Machine-learning estimates for possibly hypothetical materials (not first-principles results).

According to ML-r2SCAN meta-GGA, molybdenum containing dissolved zirconium at 750 kelvin has a free energy of segregation to grain boundaries of -0.60 eV.
According to ML-r2SCAN meta-GGA, platinum containing dissolved scandium at 450 kelvin has a free energy of segregation to grain boundaries of -0.20 eV.
According to ML-r2SCAN meta-GGA, tantalum containing dissolved magnesium at 400 kelvin has a free energy of segregation to grain boundaries of -0.64 eV.
At the ML-r2SCAN meta-GGA level, palladium containing dissolved tungsten at 850 kelvin shows a free energy of segregation to grain boundaries of -0.14 eV.
According to ML-r2SCAN meta-GGA, copper containing dissolved calcium at 500 kelvin has a free energy of segregation to grain boundaries of -1.39 eV.
At the ML-r2SCAN meta-GGA level, platinum containing dissolved beryllium at 600 kelvin shows a free energy of segregation to grain boundaries of -0.39 eV.
At the ML-r2SCAN meta-GGA level, copper containing dissolved hydrogen at 500 kelvin shows a free energy of segregation to grain boundaries of -0.22 eV.
At the ML-r2SCAN meta-GGA level, Bi in Ag at 750 K shows a free energy of segregation to grain boundaries of -0.31 eV.
At the ML-r2SCAN meta-GGA level, silver containing dissolved gallium at 600 kelvin shows a free energy of segregation to grain boundaries of -0.19 eV.
At the ML-r2SCAN meta-GGA level, molybdenum containing dissolved oxygen at 400 kelvin shows a free energy of segregation to grain boundaries of -2.66 eV.
According to ML-r2SCAN meta-GGA, silver containing dissolved zinc at 700 kelvin has a free energy of segregation to grain boundaries of -0.14 eV.
According to ML-r2SCAN meta-GGA, palladium containing dissolved phosphorus at 700 kelvin has a free energy of segregation to grain boundaries of -1.27 eV.